Machine-learning estimates, not calculations

Pnma CaSnO3(001) on Ia-3 La2O3(110) by ML-estimated r2SCAN+rVV10 => work of separation 1.5 J/m^2
I4/mmm Gd2BiO2(001) on Fm-3m ThO2(110) by ML-estimated r2SCAN+rVV10 (remark: this method failed a lab check: work of separation) => work of separation 2 J/m^2
ZrB₁₂(110)/AlSb(110) by ML-estimated r2SCAN+rVV10 (remark: this method failed a lab check: work of separation) => work of separation 1.9 J/m^2
TaMoN(001)/SrRuO₃(010) by ML-estimated r2SCAN+rVV10 => work of separation 2 J/m^2